Estimated by a model fitted to DFT

bcc Li (111) grown on cubic InP (110); ML-r2SCAN+rVV10 (remark: this method failed a lab check: work of separation); work of separation: 1.9 J/m^2
orthorhombic Nb2B3 (010) grown on fluorite-type DyH2 (110); ML-r2SCAN+rVV10; work of separation: 2.3 J/m^2